Machine-learning estimates, not calculations

La_C bound to a nearest-neighbour C vacancy in the +3 charge state in 4H-SiC was studied in surrogate HSE06, where its migration barrier equals 4.82 eV.